VPt on top of ZnTe(110)
functional: ML-r2SCAN with HSE06 band edges
remark: this method failed a lab check
n-type SBH: 1.11 eV

(100)-oriented Mn4Ir11 surface [P-1]
functional: ML-DFT (r2SCAN)
workfunction: 4.83 eV

Se-doped Cu at 550 K
functional: ML-DFT (r2SCAN)
intergranular segregation free energy: -0.82 eV

CuPd(110) on CaWO4(001) (scheelite structure)
functional: ML-r2SCAN+rVV10 with HSE06 band edges
n-type SBH: 1.49 eV